Machine-learning estimates, not calculations

ErMg(111) with a TiIr3(100) overlayer by estimated r2SCAN+rVV10 => interfacial work of separation 4.23 J/m2